Machine-learning estimates, not calculations

ML-r2SCAN+rVV10 gives R-3m KDyS2(10-14) on P-4m2 InGaAs2(001) [zincblende (100)] a work of separation W_sep of 0.75 J/m2.

ML-r2SCAN+rVV10 gives InSe(0001) (P6₃/mmc)/Rb₂TeCl₆(111) a work of separation W_sep of 0.2 J/m2.